We used a machine-learned model to estimate what the named method would give for every value below; these are not calculations or measurements. Some random noise has been added.

The ML-estimated r²SCAN data give the relaxed work of separation (impurity left on the energetically preferred surface) for W(110) deposited over B at a coverage of 0.62 ML on ζ-Fe2N-type V2C(111) (remark: not checked against measurements) as 4.9 J m⁻².
The ML-estimated r²SCAN value of the relaxed separation work for a layer of Rh(111) on a substrate of In2O3(0001) (corundum type) with an amount of O equivalent to 1/4 ML sandwiched between them (remark: not checked against measurements) is about 0.5 J m⁻².
[ML-estimated r²SCAN] The relaxed work of adhesion for the Cu(111)/bixbyite-type Y2O3(110) interface after the addition of Ti at a coverage of 1/4 ML (remark: not checked against measurements) is 2.5 J m⁻².
With exchange and correlation described by ML-estimated r²SCAN, the relaxed adhesion energy (work per area to split the interface, minimized over which surface keeps the impurity) for the Sb(0001)/B-terminated aluminium diboride-type ZrB2(0001) interface after the addition of 1 ML of Mg (remark: not checked against measurements) is 0.9 J m⁻².
Going by ML-estimated r²SCAN, the work of separation after relaxation for B-terminated aluminium diboride-type NbB2(0001) covered first with 0.43 ML of C and then with Cd(0001) (remark: not checked against measurements) should be about 0.2 J m⁻².
We consider the La(111)/rock salt-type HfC(001) stack with C at 1.57 monolayer coverage between the layers (remark: this method has passed no lab check, and failed one on pairs that react), for which the ML-estimated r2SCAN+rVV10 relaxed separation work is 1.01 J m⁻².
Density functional theory with ML-estimated r²SCAN puts the relaxed film-substrate work of separation for Al2O3(0001) (corundum type) covered first with 0.42 ML of S and then with Ag(111) (remark: not checked against measurements) at about 0.58 J m⁻².
Density functional theory with ML-estimated r2SCAN+rVV10 puts the relaxed interfacial work of separation for TiSi2(111) (C49 type) coated with Cu3Au(111), with B at 0.67 monolayer coverage at the boundary (remark: this method has passed no lab check, and failed one on pairs that react) at 2.0 J m⁻².
Note that the ML-estimated r2SCAN+rVV10 impurity-modified work of separation for the Ca(001)/aluminium diboride-type ScB2(10-11) interface after the addition of H at 0.38 monolayer coverage (remark: this method has passed no lab check, and failed one on pairs that react) is 1.43 J m⁻².
